Estimates for ideal, clean interfaces

1. C2/m Gd3BiO3(100) on Pnma Sb2S3(100): ML-predicted r2SCAN+rVV10 interface separation energy 0.93 J/m²
2. 413 MAX phase AlTi<sub>4</sub>N<sub>3</sub>(0001)/tetragonal NbAs(001) interface: ML-predicted r2SCAN+rVV10 interface separation energy 4.49 J/m²
3. Pnma Sr2Ge(010) on Pnma YCrO3(110): ML-predicted r2SCAN+rVV10 interface separation energy 1.98 J/m²
4. fcc Cu(111)/monoclinic In<sub>6</sub>S<sub>7</sub>(001) interface: ML-predicted r2SCAN+rVV10 (remark: this method failed a lab check: work of separation) interface separation energy 1.36 J/m²